About these data: all values are estimated by a machine-learned model of the named method and are neither calculated nor measured. Some random noise has been added.

The estimated r²SCAN best-site segregation energy for nitrogen on the Ge sublattice where Gd$_3$Si$_5$ meets Ge(111) (remark: an idealized interface) is -2.1 eV.
Note that the estimated r²SCAN dopant segregation energy (positive if the dopant prefers the semiconductor interior to every interface site) for the a-Al$_2$O$_3$/Si(001) heterointerface hosting an extra scandium atom between lattice sites (remark: an idealized interface; a learned potential made the glass) is -3.3 eV.
With estimated r²SCAN, the dopant segregation energy for the sodium interstitial at the buried interface of Ca$_2$In (relaxed from COD 7222694)-covered Ge(110) (remark: an idealized interface) is 0.02 eV.
For a single gold interstitial at the junction of PtGe$_2$ (CaCl2 type) and Si(001) (remark: an idealized interface), the dopant segregation energy (best interface site relative to the semiconductor interior, negative if the interface is preferred) expected from estimated r²SCAN is -1.4 eV.
The estimated r²SCAN data give the dopant segregation energy for substitutional nitrogen at the interface of Pt$_3$Si on SiGe(001) (remark: an idealized interface) as -1.7 eV.
With exchange and correlation described by estimated r²SCAN, the interface segregation energy (lowest-energy interface site minus semiconductor bulk site) for the tin-on-Si substitution at the Si(001) face beneath a layer of LaB$_6$ (remark: an idealized interface) is -0.8 eV.
When the carbon-on-Si substitution where PdSn$_4$ (relaxed from COD 1536196) meets Si(110) (remark: an idealized interface) is treated with estimated r²SCAN, the interface segregation energy is -1.2 eV.
The estimated r²SCAN best-site segregation energy (interface minus semiconductor interior) for one scandium atom in an interstitial position at the junction of a-Al$_2$Hf$_2$O$_7$ and Si(001) (remark: an idealized interface; a learned potential made the glass) is -3.6 eV.
Q: What is the estimated r²SCAN interfacial dopant segregation energy for Ir on Si(110) with beryllium at a site normally held by Si at the interface (remark: an idealized interface)? A: -2.01 eV.
Q: What is the estimated r²SCAN interface segregation energy (referenced to the dopant inside the semiconductor, negative if the best interface site attracts it) for V$_3$Pd on Si(110) with magnesium substituting for Si at the interface (remark: an idealized interface)? A: about -3.0 eV.
Checked the estimated r²SCAN segregation energy per atom (most stable interface position minus a position inside the semiconductor) for one carbon atom in place of a host Si atom placed at the NiGe-on-Si(110) interface (remark: an idealized interface) and got -0.6 eV.
If you need the segregation energy per atom (most stable interface position minus a position inside the semiconductor) for the Bi/Si(111) interface with tin substituting for Si (remark: an idealized interface), estimated r²SCAN gives -0.4 eV.
